Surrogate-model predictions (not calculations):

Compound  Symmetry  Theory  Optical absorption per unit volume of a small spherical particle in water between 700 and 1350 nm [μm²/μm³]
Pd3IrAs2  Cmc2_1  ML-DFT (r2SCAN)  4.71
Ca2Au3As4  Ibam  ML-DFT (r2SCAN)  6.07
Hf2Ta8ZnFe12Pt3  R-3m  ML-DFT (r2SCAN)  3.91
NiGa2Al3  P4/mmm  ML-DFT (r2SCAN)  2.29
HfTi7Cr3Ga2N3  R-3m  ML-DFT (r2SCAN)  4.05
Ca2CuIr  P4/mmm  ML-r2SCAN+rVV10  4.05
Ag3Cd3In  Ama2  ML-DFT (r2SCAN)  2.90
CoWAgMn  I4mm  ML-DFT (r2SCAN)  3.79
HfCu5Zn7  Imm2  ML-DFT (r2SCAN)  3.00
RuAu3P3  Pmn2_1  ML-DFT (r2SCAN)  4.87
YZr2S4  P-62m  ML-DFT (r2SCAN)  7.87
Ti12Al5V8H6C9  Fm-3m  ML-DFT (r2SCAN)  5.10
CaAg4Ge2  Cmmm  ML-DFT (r2SCAN)  6.71
YIrLi4Pt2  P4/mmm  ML-DFT (r2SCAN)  4.31
Fe3InGa2  P4/mmm  ML-DFT (r2SCAN)  5.05
Ir3Ti2  I4/mmm  ML-DFT (r2SCAN)  3.87
Eu2Si5Ni2Pt4  Ibam  ML-DFT (r2SCAN)  6.10
Hf3Si2P  Pmc2_1  ML-DFT (r2SCAN)  5.25
La2Tm2Ga4Sn3  P-3  ML-DFT (r2SCAN)  4.24
LaGaRhSbAs  P4/nmm  ML-DFT (r2SCAN)  5.70
Y3Ru4In2  C2/m  ML-DFT (r2SCAN)  4.30
LaYCuHg  P4mm  ML-DFT (r2SCAN)  6.71
Zr4CrAl3  P4/mmm  ML-DFT (r2SCAN)  4.01
Ti2Cr3Sn4  P2_1/c  ML-DFT (r2SCAN)  4.92
Ca2CuBi4Al3  P-4m2  ML-DFT (r2SCAN)  5.19
Ti5Fe  P-62m  ML-DFT (r2SCAN)  3.91
BaSrPdSe  P-4m2  ML-DFT (r2SCAN)  6.47
ScTiCo2Ge2  Immm  ML-DFT (r2SCAN)  4.53
CaRhZn3  Cmmm  ML-DFT (r2SCAN)  5.24
Zn10Te3  R-3m  ML-r2SCAN+rVV10  3.28
CuGa13  C2/m  ML-DFT (r2SCAN)  1.13
Rh5Cu6Sn  Cmmm  ML-DFT (r2SCAN)  4.06